Machine-learning estimates, not calculations

ML-estimated DFT-HSE06 run on ferroelectric orthorhombic HfO2, (V_Hf + Mo_Hf) complex finished: binding energy of the complex (energy cost of separating the pair) for (Mo_Hf–V_Hf)^8- formed from Mo_Hf^4- + V_Hf^4- = -1.55 eV
ML-estimated DFT-HSE06 run on GaN, (Ni_i + Cu_i) complex finished: binding energy of the complex (energy cost of separating the pair) for (Cu_i–Ni_i)^3+ formed from Cu_i^1+ + Ni_i^2+ = -0.7 eV
estimated DFT-HSE06 run on sinoite (Si2N2O), (C_N + As_O) complex finished: binding energy of the complex (energy cost of separating the pair) for neutral defects = 0.73 eV
surrogate DFT-HSE06 run on ordered Hf0.5Zr0.5O2 [Pc], (Ta_Zr + Sb_Zr) complex, an ordered alloy finished: binding energy of the complex (energy cost of separating the pair) for (Sb_Zr–Ta_Zr)^1- formed from Sb_Zr^1- + Ta_Zr^0 = 0.14 eV
surrogate DFT-HSE06 run on 3C-SiC, (H_C + Ge_Si) complex finished: binding energy of the complex (energy cost of separating the pair) for (Ge_Si–H_C)^0 formed from Ge_Si^0 + H_C^0 = 0.35 eV
surrogate DFT-HSE06 run on cubic In2O3, (Mn_i + H_i) complex finished: binding energy of the complex (energy cost of separating the pair) for (H_i–Mn_i)^1+ formed from H_i^1+ + Mn_i^0 = 0.26 eV
surrogate DFT-HSE06 run on GaAs, (Nb_Ga + Ge_Ga) complex finished: binding energy of the complex (energy cost of separating the pair) for (Ge_Ga–Nb_Ga)^1+ formed from Ge_Ga^1+ + Nb_Ga^0 = 0.07 eV
ML-estimated DFT-HSE06 run on alpha-Al2O3 [R-3c], Cl on O's site next to Fe on Al's site finished: binding energy of the complex (energy cost of separating the pair) for (Cl_O–Fe_Al)^3- formed from Cl_O^1- + Fe_Al^2- = 1.24 eV
estimated DFT-HSE06 run on monoclinic ZrO2 [P21/c], Al on Zr's site next to Fe on Zr's site finished: binding energy of the complex (energy cost of separating the pair) for neutral defects = 0.59 eV
ML-estimated DFT-HSE06 run on Si, (Co_i + Co_i) complex finished: binding energy of the complex (energy cost of separating the pair) for Fermi level at the valence band maximum = -0.26 eV
ML-predicted DFT-HSE06 run on AlN, (Fe_Al + As_N) complex finished: binding energy of the complex (energy cost of separating the pair) for (As_N–Fe_Al)^1- formed from As_N^0 + Fe_Al^1- = 0.52 eV
ML-estimated DFT-HSE06 run on hexagonal La2O3, (La_i + Fe_La) complex finished: binding energy of the complex (energy cost of separating the pair) for (Fe_La–La_i)^2- formed from Fe_La^3- + La_i^1+ = 1.94 eV
ML-DFT-HSE06 run on α-SnO, (C_i + V_Sn) complex finished: binding energy of the complex (energy cost of separating the pair) for (V_Sn–C_i)^1+ formed from V_Sn^2- + C_i^2+ + h⁺ = 2.95 eV
ML-estimated DFT-HSE06 run on β-Si3N4, (Y_Si + C_N) complex finished: binding energy of the complex (energy cost of separating the pair) for (C_N–Y_Si)^1- formed from C_N^0 + Y_Si^1- = -0.19 eV
surrogate DFT-HSE06 run on BN [F-43m], (P_B + C_B) complex finished: binding energy of the complex (energy cost of separating the pair) for (C_B–P_B)^1- formed from C_B^1- + P_B^0 = 1.48 eV
ML-estimated DFT-HSE06 run on alpha-quartz SiO2 [P3221], Al on Si's site next to a vacancy of Si finished: binding energy of the complex (energy cost of separating the pair) for (Al_Si–V_Si)^1- formed from Al_Si^1- + V_Si^0 = 0.98 eV